Estimates for ideal, clean interfaces

compound; theory; remark; interfacial work of separation [J m⁻²]
BaMoO3 (100) with a CuMnAs (001) overlayer; estimated r²SCAN+rVV10; -; 1.9
Zn3P2 (001) with a ScSe (100) overlayer; estimated r²SCAN+rVV10; this method failed a lab check: work of separation; 0.7
ZnAl2O4 (100) with a BaMoO4 (001) overlayer; estimated r²SCAN+rVV10; -; 2
NiSb (10-10) with a ThNi2 (10-11) overlayer; estimated r²SCAN+rVV10; -; 2.7